Machine-learning estimates, not calculations

With ML-r2SCAN+rVV10, we obtain for CsCl-type YbIn (100)/hexagonal LaSeF (10-14) (remark: this method failed a lab check: work of separation) a W_sep of 1.38 J/m2.

Calculations on cubic TiRu (111)/cubic HoTl (110) with ML-r2SCAN+rVV10 yield a W_sep of 3.47 J/m2.

With ML-r2SCAN+rVV10, we obtain for orthorhombic CaAg (010)/cubic Li2AgSb (110) (remark: this method failed a lab check: work of separation) a W_sep of 1.13 J/m2.

Calculations on the Sc-terminated aluminium diboride-structured ScB2 (11−21)–Pt3Sn (111) interface with ML-r2SCAN+rVV10 (remark: this method has passed no lab check, and failed one on pairs that react) yield a W_sep of 3.42 J/m2.

With ML-r2SCAN+rVV10, we obtain for hexagonal LaCu2 (10-11)/hexagonal Mg (0001) a W_sep of 1.69 J/m2.

Calculations on β-Mo2N (100)/fcc Pd (110) with ML-r2SCAN+rVV10 yield a W_sep of 3.68 J/m2.

With ML-r2SCAN+rVV10, we obtain for Fd-3m LaRh2(110) on I41/amd Sn(110) a W_sep of 2.83 J/m2.

With ML-r2SCAN+rVV10, we obtain for monoclinic Ir4Si5 (10-1)/cubic RuAl (111) a W_sep of 4.59 J/m2.